Estimates for ideal, clean interfaces

1T'-MoTe2(001)/ZrIr3(110) interface | ML-estimated r²SCAN+rVV10 | work of separation per unit area 2 J m-2